Surrogate-model predictions:

When melt-quenched amorphous SnO2–Ga2O3–ZnO (68.2 mol% SnO2, 11.7 mol% Ga2O3, 20.1 mol% ZnO) is calculated with ML-r²SCAN (remark: a learned potential made the glass), the εs is 14.1.